Machine-learning estimates for known or invented materials (not first-principles results).

- Pd(111) contact to single-layer SnSe: ML-r2SCAN+rVV10 with HSE06 band edges (remark: this method failed a lab check) n-type barrier height 0.7 eV
- monolayer BiOI on NiSi2(111): ML-r2SCAN+rVV10 with HSE06 band edges (remark: this method failed a lab check) n-type barrier height -0.2 eV